Surrogate-model predictions

Task: estimate the ML-estimated HSE06 hybrid DFT result for a vacancy of C next to interstitial Si in 3C-SiC in F-43m (remark: shallow levels aren't counted).
Answer: (3+/2+) triple donor level above the valence band 0.41 eV

Q: What does surrogate HSE06 hybrid DFT give for a complex of nickel at an interstitial site and a beryllium-on-hafnium substitution in polar orthorhombic hafnium(IV) oxide in Pca2_1 (remark: shallow levels aren't counted)?
A: The (+/0) donor level above the valence band is 1.75 eV.